Estimates, from a fitted model

Columns: ML-estimated lattice constant c [Å]; ML-estimated bulk modulus [GPa]; ML-estimated total thermal conductivity [W/(m K)]; ML-estimated heat of formation [eV/atom]
rhombohedral Mo3FeNaCs2O12 (R3c, #161): 12.03, 40.5, 1.51, -2.1
hexagonal CoBr3 (P6_3/m, #176): 9.26, 14.2, 1.30, -0.59
LaHfPO (P4/nmm): 12.21, 118, 6.2, -2.4
tetragonal Na8N2O (I4_1md, #109): 8.67, 30.0, 2.43, -0.38
hexagonal V2BP3Rh12 (P6_3/m, #176): 3.968, 240, 6.2, -0.50
hexagonal Cr2TeS (P6_3/mmc, #194): 8.51, 69, 4.61, -0.55
hexagonal Sc3Fe3Tl (P6_3/m, #176): 5.19, 94, 5.9, -0.29
hexagonal Be4KSbO7 (P6_3mc, #186): 12.96, 129, 4.29, -2.7